# Values estimated by a neural network

With ML-r2SCAN+rVV10, we obtain for amorphous Zr49La29Nb22 oxide (remark: a learned potential made the glass) an energy of formation of -3.54 eV/atom.
Calculations on a-Nb-Ca-La-O (cation ratio Nb:Ca:La = 45:39:16) with ML-r2SCAN+rVV10 (remark: a learned potential made the glass) yield an energy of formation of -3.22 eV/atom.
With ML-r2SCAN+rVV10, we obtain for a-B-Y-Si-O (cation ratio B:Y:Si = 57:26:17) (remark: a learned potential made the glass) an energy of formation of -2.99 eV/atom.
With ML-r2SCAN+rVV10, we obtain for a-Si32.9Hf7.2O19.2N40.7 (remark: a learned potential made the glass) an energy of formation of -1.73 eV/atom.
With ML-DFT-r2SCAN, we obtain for amorphous iron-yttrium-phosphorus alloy (63 at.% Fe, 10 at.% Y and 27 at.% P) (remark: a learned potential made the glass) an energy of formation of -0.34 eV/atom.
With ML-r2SCAN+rVV10, we obtain for a-Zr-Hf-La-O (cation ratio Zr:Hf:La = 39:32:29) (remark: a learned potential made the glass) an energy of formation of -3.74 eV/atom.
Calculations on amorphous germanium-silicon-tellurium-sulfur (29 at.% Ge, 10 at.% Si, 20 at.% Te and 41 at.% S) with ML-r2SCAN+rVV10 (remark: a learned potential made the glass) yield an energy of formation of -0.25 eV/atom.
Calculations on a-Ti24.5Ga8.6Y5.8O42.2N18.9 with ML-r2SCAN+rVV10 (remark: a learned potential made the glass) yield an energy of formation of -2.62 eV/atom.
With ML-r2SCAN+rVV10, we obtain for amorphous C67Zr33 oxide (remark: a learned potential made the glass) an energy of formation of -2.68 eV/atom.
With ML-r2SCAN+rVV10, we obtain for a-Nb-Ti-O (cation ratio Nb:Ti = 69:31) (remark: a learned potential made the glass) an energy of formation of -2.97 eV/atom.
With ML-r2SCAN+rVV10, we obtain for amorphous Ti-doped Ga2O3 (23 cation % Ti) (remark: a learned potential made the glass) an energy of formation of -2.33 eV/atom.
With ML-r2SCAN+rVV10, we obtain for a-Si-K-Te-B-O (cation ratio Si:K:Te:B = 51:32:12:5) (remark: a learned potential made the glass) an energy of formation of -2.56 eV/atom.
With ML-r2SCAN+rVV10, we obtain for a-Pb-Sc-Hf-Bi-O (cation ratio Pb:Sc:Hf:Bi = 53:26:15:6) (remark: a learned potential made the glass) an energy of formation of -2.42 eV/atom.
With ML-r2SCAN+rVV10, we obtain for amorphous germanium-arsenic-sulfur (57 at.% Ge, 8 at.% As and 35 at.% S) (remark: a learned potential made the glass) an energy of formation of -0.05 eV/atom.
With ML-DFT-r2SCAN, we obtain for amorphous W61Cu29Al10 (remark: a learned potential made the glass) an energy of formation of 0.35 eV/atom.
Calculations on a-Hf29.3Si9.8Al3.4O5.7N51.7 with ML-r2SCAN+rVV10 (remark: a learned potential made the glass) yield an energy of formation of -1.75 eV/atom.
Calculations on a-Mg-Al-O (cation ratio Mg:Al = 58:42) with ML-r2SCAN+rVV10 (remark: a learned potential made the glass) yield an energy of formation of -3.05 eV/atom.
With ML-DFT-r2SCAN, we obtain for amorphous nickel-silicon-boron (41 at.% Ni, 30 at.% Si and 29 at.% B) (remark: a learned potential made the glass) an energy of formation of -0.08 eV/atom.
With ML-r2SCAN+rVV10, we obtain for amorphous Hf73Si21Zr6 oxide (remark: a learned potential made the glass) an energy of formation of -3.55 eV/atom.
Calculations on amorphous zirconium-boron-nitrogen (84 at.% Zr, 9 at.% B and 7 at.% N, 3.281 g/cm3) with ML-r2SCAN+rVV10 (remark: a learned potential made the glass) yield an energy of formation of 0.04 eV/atom.
Calculations on a-Si-In-Al-O (cation ratio Si:In:Al = 39:38:23) with ML-r2SCAN+rVV10 (remark: a learned potential made the glass) yield an energy of formation of -2.57 eV/atom.
With ML-r2SCAN+rVV10, we obtain for a-In-Si-Ga-Hf-O (cation ratio In:Si:Ga:Hf = 71:15:10:4) (remark: a learned potential made the glass) an energy of formation of -2.09 eV/atom.
Calculations on amorphous La57Ti23Hf20 oxide with ML-r2SCAN+rVV10 (remark: a learned potential made the glass) yield an energy of formation of -3.70 eV/atom.
Calculations on a-Ta-Al-Ge-O (cation ratio Ta:Al:Ge = 54:31:15) with ML-r2SCAN+rVV10 (remark: a learned potential made the glass) yield an energy of formation of -2.88 eV/atom.
With ML-DFT-r2SCAN, we obtain for amorphous Ir47Ni25B28 (remark: a learned potential made the glass) an energy of formation of -0.09 eV/atom.
Calculations on amorphous nickel-tungsten-boron alloy (54 at.% Ni, 19 at.% W and 27 at.% B) with ML-DFT-r2SCAN (remark: a learned potential made the glass) yield an energy of formation of -0.05 eV/atom.
With ML-r2SCAN+rVV10, we obtain for a-(Hf0.49Si0.33Zr0.18)O2 (remark: a learned potential made the glass) an energy of formation of -3.44 eV/atom.
With ML-r2SCAN+rVV10, we obtain for amorphous Sb32Ge23As10Se35 (remark: a learned potential made the glass) an energy of formation of -0.04 eV/atom.
Calculations on a-Si21.4B19O36.4N23.3 with ML-r2SCAN+rVV10 (remark: a learned potential made the glass) yield an energy of formation of -1.99 eV/atom.
With ML-r2SCAN+rVV10, we obtain for amorphous Si75Ta13Al12 oxynitride with 49% N (remark: a learned potential made the glass) an energy of formation of -1.99 eV/atom.
With ML-r2SCAN+rVV10, we obtain for amorphous Ni60Si32Sr8 oxynitride with 17% N (remark: a learned potential made the glass) an energy of formation of -2.01 eV/atom.
Calculations on amorphous nickel-niobium-boron alloy (47 at.% Ni, 43 at.% Nb and 10 at.% B) with ML-DFT-r2SCAN (remark: a learned potential made the glass) yield an energy of formation of -0.13 eV/atom.